Estimates from a network trained on simulations for real and hypothetical materials

Task: estimate the ML-DFT-HSE06 result for Ni on Pt's site in BaGa2PtO5 (P4/mbm) (remark: further charges may be stable).
Answer: transition level ε(+1/0) measured from the VBM 0.36 eV

Task: estimate the ML-r2SCAN+rVV10 result for TiBr3NO12 (Pmmn) (at 300 K).
Answer: lattice thermal conductivity κ<sub>pure</sub> of isotopically pure material 1.24 W m-1 K-1

Q: What does ML-DFT-HSE06 give for a vacant arsenic site (VAs) in neodymium arsenate (C2/c, no. 15) (remark: further charges may be stable; 4f levels left out)?
A: The transition level ε(0/-1) measured from the VBM is 3.09 eV.

Task: estimate the ML-r2SCAN+rVV10 result for Cl2 Cu1 F18 O3 Sb2 (Pc, no. 7).
Answer: average electron effective mass 29 m₀

Q: What does ML-r2SCAN+rVV10 with HSE06 band edges give for BiGaO<sub>3</sub>(001) (Pcca) covered by NaMgAs(101) (P4/nmm)?
A: The barrier height for holes going from NaMgAs to BiGaO<sub>3</sub> is 2.18 eV.

Q: What does ML-r2SCAN+U give for the (010) surface of BaMn2Sb4O11 (Cc)?
A: The VBM depth below vacuum is 4.81 eV.

Task: estimate the ML-DFT-r2SCAN result for barium strontium tungsten oxide (Ba<sub>2</sub>SrWO<sub>6</sub>) (Pc, no. 7) (remark: without LO-TO splitting).
Answer: highest phonon wavenumber at q = 0 (without LO–TO splitting) 799 1/cm

Q: What does ML-DFT-r2SCAN give for Hf<sub>3</sub>Cu on a-HfSiO<sub>4</sub> (remark: a learned potential made the glass; this method failed a lab check)?
A: The Φ<sub>m</sub>,eff is 3.92 eV.